Estimates for ideal, clean interfaces

Within ML-estimated r2SCAN+rVV10, Pm-3m YbIn(110)/Pbcn W2C(010) is found to have a work of separation of 3.31 J/m².
Within ML-estimated r2SCAN+rVV10, P4/mmm FePt(101) on I4/mcm Ir3Si(110) is found to have a work of separation of 4.29 J/m².
Pnma YScO3(110) on P-3m1 Tm2O2S(0001) was studied in ML-estimated r2SCAN+rVV10, where its work of separation equals 1.59 J/m².
Within ML-estimated r2SCAN+rVV10, Pm-3m LuPd(100) on I4/mmm WSi2(001) is found to have a work of separation of 3.38 J/m².